Estimates from a network trained on simulations for possibly hypothetical materials (not calculations):

ML-r2SCAN meta-GGA run on Au5HgSi [P4/mmm, #123] finished: K_0 = 123 GPa
ML-r2SCAN meta-GGA run on Be2PtRhSi2 [P21/m, #11] finished: heat of formation = -0.52 eV/atom
ML-r²SCAN+rVV10 run on In7S11Tl3 [C2/m, #12], neutral In vacancy defect, In-rich growth conditions finished: E_form = 2.61 eV
ML-r2SCAN meta-GGA run on In4Lu3S12Y [P21/c, #14] finished: effective mass of electrons = 0.74 m0
ML-r²SCAN+rVV10 run on Bi2ClInO2SSe [I4mm, #107] finished: heat of formation = -1.12 eV/atom
ML-r²SCAN+rVV10 run on a-Ge–Te–S (55 at.% Ge, 30 at.% Te and 15 at.% S) (remark: a learned potential made the glass) finished: mass density = 5.03 g/cm3
ML-r²SCAN+rVV10 run on Tl2Se3 [C2/c], at 300 K finished: κ_L (isotopically pure) = 0.40 W/m-K
ML-r2SCAN meta-GGA run on AgCu4Ga [Pmmn, #59] finished: plasma frequency ω_p = 7.66 eV